Estimated by a model fitted to DFT

Pd(001) bonded to Ti-terminated 312 MAX-type Ti₃AlC₂(0001); estimated r²SCAN+rVV10 (remark: this method has passed no lab check, and failed one on pairs that react); work of separation: 5.8 J/m²